Machine-learning estimates, not calculations

Fm-3m Cu(100) on C2/m CoGe(001) was studied in surrogate r2SCAN+rVV10, where its work of separation equals 3.08 J/m2.